Estimated by a model fitted to DFT

Within ML-estimated r2SCAN+rVV10, Ag$_{2}$F(01-11) covered by YRh$_{2}$(110) is found to have a work of separation of 2.85 J/m².
Within ML-estimated r2SCAN+rVV10, RbO(011) covered by Pd$_{3}$Sn(110) (remark: this method failed a lab check: work of separation) is found to have a work of separation of 0.57 J/m².
Within ML-estimated r2SCAN+rVV10, LaOCl(001) covered by ZrGe$_{2}$(010) (remark: this method failed a lab check: work of separation) is found to have a work of separation of 0.3 J/m².
Within ML-estimated r2SCAN+rVV10, Na(110) on SiO2(0001) (quartz structure) (remark: this method failed a lab check: a work of adhesion's change between two substrates) is found to have a work of separation of 0.36 J/m².
ferroelectric orthorhombic ZrO$_{2}$(110) covered by TaB$_{2}$(10-11) was studied in ML-estimated r2SCAN+rVV10 (remark: this method failed a lab check: work of separation), where its work of separation equals 1.55 J/m².
Within ML-estimated r2SCAN+rVV10, ZrW$_{2}$(110) covered by Cr$_{3}$C(011) is found to have a work of separation of 6.58 J/m².
Within ML-estimated r2SCAN+rVV10, Pr$_{2}$O$_{2}$Se(01-11) covered by ThTe(110) (remark: this method failed a lab check: work of separation) is found to have a work of separation of 1.2 J/m².
Within ML-estimated r2SCAN+rVV10, Pm-3m HoHg(110) on F-43m TmNiSb(110) (remark: this method failed a lab check: work of separation) is found to have a work of separation of 2.17 J/m².
Within ML-estimated r2SCAN+rVV10, Pnma Ni3B(001) on Pm-3m FeCo(110) is found to have a work of separation of 4.48 J/m².
Within ML-estimated r2SCAN+rVV10, Sb(01-15) covered by ThTe(110) is found to have a work of separation of 1.34 J/m².
CuAl(001) covered by Sb$_{2}$Te(0001) was studied in ML-estimated r2SCAN+rVV10, where its work of separation equals 1.15 J/m².
Within ML-estimated r2SCAN+rVV10, the Ir(001)–KBr(001) (rock salt structure) interface (remark: this method failed a lab check: a work of adhesion's change between two substrates) is found to have a work of separation of 0.58 J/m².
Within ML-estimated r2SCAN+rVV10, Cs(110) covered by ThTe(110) is found to have a work of separation of 0.41 J/m².
Within ML-estimated r2SCAN+rVV10, MgB$_{2}$(10-11) covered by Os(0001) is found to have a work of separation of 3.88 J/m².
Within ML-estimated r2SCAN+rVV10, Fm-3m LaTe(100) on Fm-3m Ir(100) is found to have a work of separation of 2.99 J/m².
Ga$_{4}$GeO$_{8}$(001) covered by ZrTe$_{5}$(010) was studied in ML-estimated r2SCAN+rVV10 (remark: this method failed a lab check: work of separation), where its work of separation equals 0.26 J/m².
Within ML-estimated r2SCAN+rVV10, ε-GaSe(0001) covered by Ir(110) (remark: this method failed a lab check: work of separation) is found to have a work of separation of 1.26 J/m².
Within ML-estimated r2SCAN+rVV10, Ag$_{2}$SO$_{4}$(001) covered by Cu(111) (remark: this method failed a lab check: work of separation) is found to have a work of separation of 1.41 J/m².
Within ML-estimated r2SCAN+rVV10, Ba$_{3}$Nb$_{2}$O$_{8}$(0001) covered by hexagonal MoS$_{2}$(0001) is found to have a work of separation of 0.29 J/m².
Li$_{2}$O(111) covered by cubic GaN(111)B was studied in ML-estimated r2SCAN+rVV10, where its work of separation equals 1.9 J/m².
R-3m PtCoO2(0001) on P4/mmm FePd(001) was studied in ML-estimated r2SCAN+rVV10, where its work of separation equals 6.07 J/m².
Within ML-estimated r2SCAN+rVV10, HfIr$_{3}$(111) covered by TiAl(001) is found to have a work of separation of 5.59 J/m².
Within ML-estimated r2SCAN+rVV10, Pbcn Mo2C(010) on Pm-3m LuMg(111) is found to have a work of separation of 3.98 J/m².
Within ML-estimated r2SCAN+rVV10, SrHfO$_{3}$(010) covered by Mg$_{2}$Sn(111) is found to have a work of separation of 1.22 J/m².